Surrogate-model predictions

{"formula": "beta-gallium oxide", "case": "molybdenum replacing gallium adjacent to boron replacing gallium", "xc": "estimated hybrid DFT (HSE06)", "remark": "shallow levels aren't counted", "double donor level (2+/1+) below E_c [eV]": 2.06}
{"formula": "cassiterite (tin dioxide)", "case": "zinc replacing tin adjacent to calcium replacing tin", "xc": "estimated hybrid DFT (HSE06)", "remark": "shallow levels aren't counted", "donor level (1+/0) below E_c [eV]": 2.49}
{"formula": "wurtzite zinc oxide", "case": "zinc-site vacancy adjacent to silver replacing zinc", "xc": "ML-estimated hybrid DFT (HSE06)", "remark": "shallow levels aren't counted", "triple acceptor level (2-/3-) below E_c [eV]": 0.07}
{"formula": "4H-silicon carbide", "case": "interstitial hydrogen adjacent to arsenic replacing carbon", "xc": "ML-hybrid DFT (HSE06)", "remark": "shallow levels aren't counted", "transition level (2+/0) below E_c [eV]": 1.93}
{"formula": "α-quartz silica", "case": "oxygen interstitial adjacent to iron replacing silicon", "xc": "ML-hybrid DFT (HSE06)", "remark": "shallow levels aren't counted", "acceptor level (0/1-) below E_c [eV]": 4.66}
{"formula": "diamond cubic Si", "sg": "Fd-3m", "case": "Al on Si's site next to Zn on Si's site", "xc": "surrogate hybrid DFT (HSE06)", "remark": "shallow levels aren't counted", "acceptor level (0/1-) below E_c [eV]": 0.86}
{"formula": "wurtzite AlN", "sg": "P63mc", "case": "Mg on Al's site next to Sn on Al's site", "xc": "estimated hybrid DFT (HSE06)", "remark": "shallow levels aren't counted", "transition level (0/2-) below E_c [eV]": 0.64}
{"formula": "HfSiO4", "sg": "I41/amd", "case": "N on O's site next to Zn on Si's site", "xc": "ML-predicted hybrid DFT (HSE06)", "remark": "shallow levels aren't counted", "double acceptor level (1-/2-) below E_c [eV]": 4.35}
{"formula": "monoclinic InGaZnO4 (IGZO)", "sg": "P2/m", "case": "zinc-site vacancy adjacent to lutetium replacing zinc, ordered alloy structure", "xc": "estimated hybrid DFT (HSE06)", "remark": "shallow levels aren't counted", "double donor level (2+/1+) below E_c [eV]": 2.24}
{"formula": "alpha-Al2O3", "sg": "R-3c", "case": "Y on Al's site next to interstitial Be", "xc": "ML-hybrid DFT (HSE06)", "remark": "shallow levels aren't counted", "transition level (2+/0) below E_c [eV]": 2.34}
{"formula": "2H-tungsten diselenide", "case": "rhenium replacing tungsten adjacent to molybdenum replacing tungsten", "xc": "ML-hybrid DFT (HSE06)", "remark": "shallow levels aren't counted", "donor level (1+/0) below E_c [eV]": 0.39}